monolayer ZrSe2/VN(100) interface / ML-r2SCAN+rVV10 with HSE06 band edges (remark: this method failed a lab check) / barrier height ΦBn 0.2 eV
tetragonal MgNb5Se in P4/mmm, tetragonal, (001) surface plane / ML-RPBE / ΔE_H (RPBE) -0.3 eV
rhombohedral KLi2BiCl6 in R-3, rhombohedral / ML-r2SCAN+rVV10 / mh 6 mₑ
Nb6C5–CdSe(0001) interface / ML-DFT-r2SCAN / interfacial energy σ 0.6 J/m^2
orthorhombic YZrCu10 in Pmmm, orthorhombic / ML-DFT-r2SCAN / E_f -0.1 eV atom⁻¹
orthorhombic ScSbS3 in Pnma, orthorhombic, Sc-site vanadium / ML-r2SCAN+rVV10 with HSE06 band edges (remark: further charges may be stable) / acceptor level (-/0) above Ev 1.3 eV
Cu2SnTe3(010) grown on Ca2Si(100) / ML-r2SCAN+rVV10 (remark: this method failed a lab check) / separation work 1.5 J/m^2
cubic Yb3Ir4Ge13 in Pm-3n, cubic / ML-DFT-r2SCAN / predicted bandgap 0.0 eV
Zn2SiSn3Rh8 in P4/mmm / ML-DFT-r2SCAN / ωp 4.1 eV
tetragonal Ag4SiO4 in P4_2/n, tetragonal / ML-DFT-r2SCAN / modulus of rigidity 14 GPa
monolayer GaSe/RhTe2 interface / ML-r2SCAN+rVV10 with HSE06 band edges (remark: this method failed a lab check) / barrier height ΦBn 1.5 eV
SrS(100)/Ge(110), lattice match 3 / ML-r2SCAN+rVV10 with HSE06 band edges / barrier height for holes going from SrS to Ge -2.2 eV
melt-quenched amorphous germanium scandium oxynitride (Sc/(Ge+Sc) = 0.47, N/(N+O) = 0.05) / ML-DFT-HSE06 (remark: a learned potential made the glass) / predicted band gap including tail states 4.5 eV
cubic Sr2NF in Fd-3m, cubic / ML-DFT-HSE06 / predicted bandgap 2.3 eV
GaP0.3125Sb0.6875/Al0.0625Ga0.9375As0.3125Sb0.6875 on GaAs(001) / ML-HSE06 with spin–orbit coupling (remark: this method failed a lab check) / barrier height for holes going from GaP0.3125Sb0.6875 to Al0.0625Ga0.9375As0.3125Sb0.6875 -0.1 eV
orthorhombic Ca3CuGa2 in Pnma, orthorhombic, (100) surface plane / ML-DFT-r2SCAN / surface energy σ 0.7 J/m^2